ML estimates for known or invented materials.

* monoclinic silver tellurite (Ag₂TeO₃) (P2₁/c), manganese substituting for tellurium (Mn_Te): ML-r²SCAN with HSE06 band edges (remark: further charges may be stable) trap level Et − Ev (0/-) 1.56 eV
* tetragonal Be₂NiSiSe₄ (I-4), chlorine substituting for selenium (Cl_Se): ML-r²SCAN with HSE06 band edges (remark: further charges may be stable) trap level Et − Ev (0/-) 1.49 eV